Estimates, from a fitted model

Columns: ML-estimated highest zone-centre phonon frequency [cm⁻¹]; ML-estimated room-temperature thermal conductivity [W/(m K)]; ML-estimated enthalpy of formation ΔH_f [eV/atom]
Mn0.5Cd0.5S (No. 186) | 310 3.77 -0.88
Ag1 La1 Se2 | 174 0.92 -1.49
F4 Rb1 Sb1 | 538 0.82 -2.64
K1.8Rb0.2PtCl4 | 332 0.96 -1.58
As1 Eu1 Fe1 O1 | 461 3.32 -1.73
C3 Rh4 | 835 15.4 0.08
Er3GeAs3Te3S7 | 377 0.76 -1.01
Cu2 O4 Ti1 (No. 142) | 770 3.51 -1.88
Fe1 S6 Sb2 | 401 2.63 -0.30
Zr1.0104Hf0.0097Si0.9709P0.0066V0.0007O4 (I41/a) | 906 9.3 -3.48
H4 I1 O4 P1 | 3304 1.43 -1.31
Ir2 S4 Zn1 | 402 8.6 -0.59
Cs2 H6 Si1 | 1956 1.16 -0.24
As1 Fe1 K1 | 287 4.98 -0.40
K1 Se3 Ta1 | 260 0.76 -1.08
Ba3 In1 O1 | 152 3.02 -1.42
Al1 Li8 N4 Rb1 | 785 2.54 -0.64
Au1 In1 | 152 63 -0.25
As2 Cd1 Na4 | 265 1.63 -0.48
Nd2Al8Fe7MoO28 | 833 4.60 -2.70
Br4 Pb1 Rb2 | 125 0.443 -1.54
C4 K2 N4 Ni1 | 2090 2.21 -0.16
CaTePd2O6 | 698 4.37 -1.50
Mn0.98Li0.02Te | 192 2.26 -0.56
Cl8 Cr2 S2 W1 | 518 1.20 -1.10
O3 V1 | 1020 4.29 -2.12
GeP0.06Te1.94 | 290 1.20 -0.11
F1 Na1 Ni1 O4 Se1 | 914 2.63 -1.51
Cd1 F1 Se2 | 313 1.20 -0.97
GeS0.4Te0.6 | 253 0.86 -0.23
Ba2 Ni1 S6 W1 | 445 0.77 -1.35
Hf0.97Zr0.03SiO4 | 1019 11.1 -3.56